Surrogate-model predictions

film of cubic ScPt3 (111) on hexagonal WSe2 (0001); ML-predicted r2SCAN+rVV10 (remark: this method failed a lab check: work of separation); work of separation 1.16 J/m²
Be (0001)/LaAlO3 (10−10); ML-predicted r2SCAN+rVV10 (remark: this method failed a lab check: a work of adhesion's change between two substrates); work of separation 1.08 J/m²
film of cubic Th (100) on hexagonal WN (10-10); ML-predicted r2SCAN+rVV10; work of separation 3.06 J/m²
film of cubic LiTl (111) on cubic ThRh3 (100); ML-predicted r2SCAN+rVV10; work of separation 3.1 J/m²
F-43m VFeSb(110) on P42/mnm TiO2(110); ML-predicted r2SCAN+rVV10; work of separation 1.11 J/m²
film of orthorhombic Ca2SnO4 (010) on cubic NaCl (110); ML-predicted r2SCAN+rVV10; work of separation 0.74 J/m²
film of cubic ScRh3 (100) on tetragonal TiAlN2 (001) [rock salt (100)]; ML-predicted r2SCAN+rVV10; work of separation 3.75 J/m²
film of cubic Ba3SnO (100) on cubic ZrW2 (110); ML-predicted r2SCAN+rVV10; work of separation 2.2 J/m²
P-6m2 TaN(10-10) on R-3m KHoS2(10-11); ML-predicted r2SCAN+rVV10 (remark: this method failed a lab check: work of separation); work of separation 0.44 J/m²
I4/mmm SrGa4(101) on Pnma Sr2Ge(010); ML-predicted r2SCAN+rVV10 (remark: this method failed a lab check: work of separation); work of separation 1.74 J/m²
film of orthorhombic YSi (001) on tetragonal Th2N2Te (101); ML-predicted r2SCAN+rVV10 (remark: this method failed a lab check: work of separation); work of separation 1.21 J/m²
film of hexagonal TaS2 (0001) on orthorhombic Cu2SnTe3 (101); ML-predicted r2SCAN+rVV10; work of separation 0.68 J/m²
I4/mcm W5Si3(100) on Pnma TiSi(210); ML-predicted r2SCAN+rVV10; work of separation 2.63 J/m²
film of cubic PrHg (110) on orthorhombic V6Si5 (011); ML-predicted r2SCAN+rVV10; work of separation 2.38 J/m²
I4/mmm In(110) on P42/mnm MnO2(110); ML-predicted r2SCAN+rVV10 (remark: this method failed a lab check: work of separation); work of separation 1.63 J/m²
Pmn21 Cu2MgSiS4(010) on Fm-3m BaO(100); ML-predicted r2SCAN+rVV10; work of separation 0.44 J/m²
film of hexagonal La (0001) on cubic Cs2PbCl6 (111); ML-predicted r2SCAN+rVV10 (remark: this method failed a lab check: work of separation); work of separation 2.44 J/m²
film of tetragonal Ba2HfS4 (001) on tetragonal SnO2 (100); ML-predicted r2SCAN+rVV10; work of separation 0.83 J/m²
film of cubic Cu (111) on hexagonal Ru2B3 (10-10); ML-predicted r2SCAN+rVV10; work of separation 3.64 J/m²
Pm-3m MgAu(100) on I4/mcm W5Si3(100); ML-predicted r2SCAN+rVV10; work of separation 2.4 J/m²
film of cubic PaIr3 (100) on tetragonal TaNi2 (001); ML-predicted r2SCAN+rVV10; work of separation 4.85 J/m²
film of cubic RuAl (110) on orthorhombic Zn2SnO4 (001) [spinel (100)]; ML-predicted r2SCAN+rVV10 (remark: this method failed a lab check: work of separation); work of separation 1.95 J/m²
film of tetragonal MgGeP2 (110) on orthorhombic V2MoO8 (010); ML-predicted r2SCAN+rVV10; work of separation 1.25 J/m²
film of tetragonal Sr2Nb5O9 (001) on cubic Ac (110); ML-predicted r2SCAN+rVV10; work of separation 2.08 J/m²